# Machine-learning estimates for possibly hypothetical materials

Crystal & Symmetry & Method & Density [g/cm³] \\
\hline
orthorhombic BaSiIr2O6 & Cmcm, No. 63 & ML-HSE06 hybrid DFT & 7.65 \\